Machine-learning estimates for real and hypothetical materials

ML-r2SCAN shifted to the HSE06 gap gives Cr₂K₃O₈H [C2/c] a predicted onset above band gap of 0.045 eV. ML-r2SCAN shifted to the HSE06 gap gives AgLaMg₂S₄ [P2/m] a predicted onset above band gap of 0.880 eV. ML-r2SCAN+rVV10 shifted to the HSE06 gap predicts that Ag₅Na₃Rb₅K₂Cl₁₅ [P2₁/m] has a predicted onset above band gap of 0.554 eV. ML-r2SCAN+rVV10 shifted to the HSE06 gap predicts that C₁₀H₂₄AlN₃ [P1̄] has a predicted onset above band gap of 0.256 eV.